The numbers that follow are not calculations or measurements: all are machine-learned estimates of what the specified method would give. Some random noise has been added.

Using ML-estimated HSE06, we find that the neutral-interstitial binding energy for a vacancy whose nearest neighbours include four S in germanium after capturing the Nb_i defect is about 2.2 eV.
The predicted neutral binding energy (referenced to the two isolated neutral defects, positive if pairing is favoured) for bulk 2H-WSe2 with the Ca-on-W substitution sitting right next to the V_W defect, using ML-estimated HSE06, is 0.70 eV.
Based on ML-estimated r2SCAN+rVV10, the relaxed interfacial work of separation for the Pd(111)/La2O3(0001) (A-type sesquioxide structure) interface after the addition of H at 0.22 monolayer coverage (remark: this method failed a lab check: a work of adhesion's change between two substrates) is estimated at 1.2 J/m2.
When a pair of adjacent defects in MgO (Fm-3m) comprising vanadium at an interstitial site and Al at an interstitial site is treated with ML-estimated HSE06, the pair dissociation energy (energy needed to split the neutral pair into isolated neutral defects) is 3.13 eV.
The ML-estimated r2SCAN prediction for the interfacial dopant segregation energy of an interstitial Ti atom where amorphous Al0.9Mg0.1O1.45 meets SiGe(001) (remark: an idealized interface; a learned potential made the glass) is about -2.6 eV.
Checked the ML-estimated HSE06 defect-pair binding energy for the 1NN complex of substitutional Si on the N site with Sc at an interstitial site in bulk hexagonal BN (remark: all defects neutral) and got about 3.99 eV.
Based on ML-estimated HSE06, the neutral-state binding energy for the Be-on-Si substitution directly beside Ni at a site normally held by N in Si2N2O is estimated at about 3.47 eV.
Q: What is the ML-estimated r2SCAN work of separation after relaxation for Sr(001) deposited over 2.7 O atoms per square nanometre on Ti-ended aluminium diboride-type TiB2(0001) (remark: not checked against measurements)? A: 1.50 J/m².
For the interfacial work of separation (both surfaces relaxed, impurity retained by the one that binds it more strongly) for Ag(001) on rutile-type MgF2(110) with H at an areal density of 12.1 nm^-2 where the two meet (remark: not checked against measurements), the ML-estimated r2SCAN value is 0.0 J/m2.
